Neural-network predictions (not calculations).

At the ML-DFT (r2SCAN) level, trigonal Ta$_3$V$_4$AgWO$_{21}$ (P$\bar{3}$1c) shows a formation energy per atom of -2.6 eV atom⁻¹.

At the ML-hybrid DFT (HSE06) level, cubic Ra$_2$MgTeO$_6$ (Fm$\bar{3}$m) shows a formation energy per atom of -2.2 eV atom⁻¹.